{"formula": "triclinic TlSbBrF3", "sg": "P-1", "case": "O replacing Sb (O_Sb), under the most favorable growth conditions for the defect", "xc": "ML-r²SCAN with HSE06 band edges", "remark": "further charges may be stable", "formation energy for EF in the middle of the band gap [eV]": 2.02}